Crystal & Theory & Remark & Interface separation energy [J m⁻²] \\
\hline
Pb(001) on ZnF2(110) (rutile structure) & ML-r2SCAN+rVV10 & this method failed a lab check & 0.42 \\
Au(001) bonded to CaZrO3(001) & ML-r2SCAN+rVV10 & this method failed a lab check & 0.92 \\